Estimates only: a machine-learned model predicted what each named method would give, and no value below is a calculation or measurement. Some random noise has been added.

Within ML-r2SCAN, the dopant segregation energy for substitutional In at the buried interface of Sn-covered Ge(001) (remark: an idealized interface) comes to -0.64 eV.
The table lists the ML-HSE06 pair binding energy for a complex of Nb on the Si sublattice and Mo on the Si sublattice at nearest-neighbour separation in silicon (remark: all defects neutral) as 3.02 eV.
[ML-r2SCAN] The segregation energy per dopant atom for the TiB/Si(110) heterointerface hosting the Hf interstitial (remark: an idealized interface) is -2.2 eV.
Note that the ML-r2SCAN work of separation after relaxation for the Sr(111)-on-N-ended Ta2N(-12-11) (ε-Fe2N structure) interface carrying C at a dose of 1.4e15 cm^-2 (remark: not checked against measurements) is about 1.7 J/m2.
System: the nearest-neighbour pair of the Sr-on-Ge substitution and the Ru_i defect in Ge; functional: ML-HSE06; binding energy (drop in energy from two distant neutral defects to one neutral pair): 2.1 eV.
Note that the ML-r2SCAN+rVV10 relaxed separation work for the Pb(111)/NbB(010) (CrB structure) interface with B impurities at 4.8e14 cm⁻² (remark: this method has passed no lab check, and failed one on pairs that react) is 2.0 J/m2.
In the case of monoclinic ZrO2 containing substitutional Ag on the Zr site and a vacant Zr site as nearest neighbours, the pair binding strength (energy by which the neutral pair lies below its separate neutral constituents) from ML-HSE06 is 0.9 eV.
For Al(111) on ε-TaN-type TaN(11-20) with O impurities at 1.0e15 cm⁻² between them (remark: this method has passed no lab check, and failed one on pairs that react), the film-substrate work of separation (including relaxation, with the impurity remaining on the surface where it is more stable) at the ML-r2SCAN+rVV10 level of theory is 2.0 J/m2.
System: interstitial Nb where Pt2Ge meets Ge(001) (remark: an idealized interface); functional: ML-r2SCAN; interface segregation energy (referenced to the dopant inside the semiconductor, negative if the best interface site attracts it): -2.2 eV.
Note on Ta on the Ge sublattice and Br on the Ge sublattice side by side in SiGe: pair binding strength (energy by which the neutral pair lies below its separate neutral constituents) with ML-HSE06 is 1.24 eV.
ML-r2SCAN predicts the dopant segregation energy (best interface site relative to the semiconductor interior, negative if the interface is preferred) for the Pd interstitial at the junction of PdSn3 (relaxed from COD 1536193) and SiGe(001) (remark: an idealized interface) to be about -1.99 eV.
The pair binding strength (energy by which the neutral pair lies below its separate neutral constituents) for Ba occupying one Ce site and N on the O sublattice in adjacent positions in the fluorite CeO2 lattice, according to ML-HSE06, is 0.67 eV.
For a layer of Rh(111) on a substrate of Hf-ended orthorhombic perovskite-type SrHfO3(101) with 8.3e14 atoms/cm² of H sandwiched between them (remark: this method failed a lab check: a work of adhesion's change between two substrates), the ML-r2SCAN+rVV10 work of separation (relaxed, with the impurity staying on whichever surface gives the lower energy) is 1.0 J/m².
For the pair binding energy of θ-Al2O3 containing one Mo atom in an interstitial position and one Hf atom in an interstitial position as nearest neighbours (remark: all defects neutral), ML-HSE06 yields 1.3 eV.
With exchange and correlation described by ML-r2SCAN, the separation energy per unit area (after relaxation, impurity kept on the side that minimizes the energy) for Pd(001) in contact with rutile-type RuO2(110) across an interface containing Zr at 0.92 monolayer coverage (remark: not checked against measurements) is about 4.7 J/m2.
For reference, the ML-HSE06 pair binding energy (neutral charge states, negative if unbound) for a complex of an interstitial Al atom and H at a site normally held by O at nearest-neighbour separation in cuprite Cu2O is about 1.5 eV.
The ML-r2SCAN data give the minimum segregation energy (interface minus semiconductor interior, at the most favourable site) for As at a site normally held by Si in the interfacial region of WGe2 (MoSi2 type)/Si(110) (remark: an idealized interface) as about -0.7 eV.
